These calculated values have been blurred a little, so none is exact

Crystal; Space group; System; Theory; Remark; Result
4H-SiC; P63mc; Si on C's site next to interstitial F; approximate HSE06; -; E(-/+) - E_VBM 2.03 eV
HfO2; Pca2_1; yttrium–tantalum defect pair (Y_{Hf}–Ta_{Hf}); approximate HSE06; some electrons of Ta_Hf–Y_Hf(-3) may be the host's own; E_bind (Ta_{Hf}²⁻ + Y_{Hf}⁻ → (Ta_{Hf}–Y_{Hf})³⁻, positive if bound) -0.47 eV